Estimated by a model fitted to DFT

ML-r²SCAN+rVV10 run on P63/mmc MoTe2(0001) on I41/amd GdVO4(100) finished: work of separation = 0.3 J/m2
ML-r²SCAN+rVV10 run on P6222 NbSi2(10-10) on P4/mmm MnIr(110) finished: work of separation = 3.9 J/m2
ML-r²SCAN+rVV10 run on C2/m AlNbO₄(001)/P6₃mc ZnS(10-10) [4H polytype] interface finished: work of separation = 0.6 J/m2
ML-r²SCAN+rVV10 run on Im-3m Ta(110)/I4/mmm SrGa₄(101) interface finished: work of separation = 3.2 J/m2
ML-r²SCAN+rVV10 run on Pbcn V₂C(110)/Pnma ScAlO₃(100) interface (remark: this method failed a lab check: work of separation) finished: work of separation = 2.9 J/m2
ML-r²SCAN+rVV10 run on Pm-3m LaCd(100)/Fm-3m LaTe(100) interface finished: work of separation = 1.1 J/m2
ML-r²SCAN+rVV10 run on P6₃/mmc Cr₂AlC(10-10)/Fm-3m AcH₂(110) interface finished: work of separation = 1.3 J/m2
ML-r²SCAN+rVV10 run on I4/mmm Hf₃Te₂(001)/Fm-3m CaS(100) interface (remark: this method failed a lab check: work of separation) finished: work of separation = 0.3 J/m2
ML-r²SCAN+rVV10 run on P63/mmc Ru2B3(10-12) on Im-3m K(110) finished: work of separation = 1.4 J/m2
ML-r²SCAN+rVV10 run on P4/mmm TiAlN2(001) [rock salt (100)] on I4/m Hf5Te4(110) finished: work of separation = 1.3 J/m2
ML-r²SCAN+rVV10 run on Im-3m K(111)/P-3m1 Tm₂O₂S(0001) interface (remark: this method failed a lab check: work of separation) finished: work of separation = 0.8 J/m2
ML-r²SCAN+rVV10 run on Fm-3m Rh(100)/P2₁/c MoO₂(100) interface finished: work of separation = 2.2 J/m2
ML-r²SCAN+rVV10 run on F-43m GaP(100)/F-43m GaAs(100) interface finished: work of separation = 2.6 J/m2
ML-r²SCAN+rVV10 run on C2/m TaTe₂(20-1)/P6₃/mmc Ho(0001) interface finished: work of separation = 2 J/m2
ML-r²SCAN+rVV10 run on P6₃mc BeO(10-10)/I4/mmm BaO₂(110) interface finished: work of separation = 0.8 J/m2
ML-r²SCAN+rVV10 run on P4/mmm FePt(101)/C2/c Ta₂O₅(110) interface (remark: this method failed a lab check: work of separation) finished: work of separation = 0.9 J/m2